ML-DFT (r2SCAN) predicts that orthorhombic VWFeCoSi2 in #26 has a shear modulus of 131 GPa.
ML-DFT (r2SCAN) gives IrPtZn4Ge2 in P-6m2 a shear modulus of 52 GPa.
ML-r²SCAN+rVV10 gives orthorhombic Na2GeBr4 in #55 a shear modulus of 11.2 GPa.
ML-DFT (r2SCAN) predicts that trigonal Ti3NbZr2 in #164 has a shear modulus of 31.8 GPa.